compound; space group; theory; result
SrB2O4; Cmcm; ML-r2SCAN+rVV10; shear modulus 50 GPa
Rb2AcScTe4; P2/m; ML-r2SCAN+rVV10; hole mass 0.6 m_e